Estimates, from a fitted model

# ML-estimated Poisson's ratio; ML-estimated shear modulus [GPa]
Ge₆SeBr₄N₂ is 0.26 12.0
Zr₀.₁V₀.₉C₀.₉₈ is 0.21 190